Surrogate-model predictions for possibly hypothetical materials (not simulated directly).

Formula	Symmetry	Method	Result
TlCaIO6	P-31c	ML-HSE06	ion-clamped dielectric constant 3.63
Cs2BaNb2O7	Fmm2	ML-HSE06, on the structure from r2SCAN	ion-clamped dielectric constant 3.88
LiMnF3	R3c	ML-HSE06	ion-clamped dielectric constant 2.15
SrMn3O4	Pnma	ML-r2SCAN+U and HSE06	ion-clamped dielectric constant 4.00
Na2HAt	Cmm2	ML-r2SCAN	ion-clamped dielectric constant 3.49
Cs2AuSbO4	C2/m	ML-r2SCAN	ion-clamped dielectric constant 3.32
Tl3OCl	Pm-3m	ML-r2SCAN	ion-clamped dielectric constant 7.10
ordered SrTiSi0.5Ge0.5O5	C2/c	ML-r2SCAN	ion-clamped dielectric constant 4.11
Ca2B4S5O17	P63	ML-r2SCAN	r2SCAN-calculated ε_inf 2.69
TiGe2N4	R-3m	ML-r2SCAN	r2SCAN-calculated ε_inf 7.14
ordered W0.5Mo0.5Se1.5S0.5	P3m1	ML-r2SCAN	r2SCAN-calculated ε_inf 12.3
Dy2HfS5	Pnma	ML-HSE06	ion-clamped dielectric constant 7.50
V2Mo3O14	Cm	ML-r2SCAN	r2SCAN-calculated ε_inf 5.38
Rb4PaTe4H2Au4	P21/m	ML-HSEsol	ion-clamped dielectric constant 5.75
Ba2Tl2C4Se12S	P1	ML-HSE06	ion-clamped dielectric constant 5.69
Bi2O2(SeO3)	Aem2	ML-r2SCAN	ion-clamped dielectric constant 4.75
Bi3AgO6	P2/m	ML-HSE06	ion-clamped dielectric constant 6.43
Ra9P2S27	R3	ML-HSE06	ion-clamped dielectric constant 4.59
Y9Sc9Al2Sn3Ge3S42	R3	ML-r2SCAN and HSE06	ion-clamped dielectric constant 6.24
Pb2HgO2(SO4)	P-1	ML-r2SCAN+rVV10 and HSE06	ion-clamped dielectric constant 3.93
Sn7ZrO16	P-1	ML-r2SCAN	ion-clamped dielectric constant 4.23
YAl3(BO3)4	R32	ML-HSE06	ion-clamped dielectric constant 2.99
Th(HSO4)2(SO4)	P4/mbm	ML-HSE06	ion-clamped dielectric constant 2.55
LiTlUS3	P-421m	ML-HSE06	ion-clamped dielectric constant 6.15
PtAlNbO6	P21	ML-r2SCAN	r2SCAN-calculated ε_inf 6.48
RbPbPS4	P212121	ML-r2SCAN and r2SCAN+rVV10	ion-clamped dielectric constant 4.99
Sr3Sn2Se5	C2/m	ML-r2SCAN	ion-clamped dielectric constant 8.2
Cs2BeF4	Pnma	ML-HSE06	ion-clamped dielectric constant 2.13
ZnAl4O7	C2/c	ML-HSE06	ion-clamped dielectric constant 2.72
MgZrO3	Pnnm	ML-r2SCAN	r2SCAN-calculated ε_inf 3.92
Cs2TiSnTe4	Fddd	ML-r2SCAN+rVV10 and PBEsol+U	ion-clamped dielectric constant 7.43
HfZrSe2O2	R-3	ML-r2SCAN and r2SCAN+rVV10	ion-clamped dielectric constant 7.32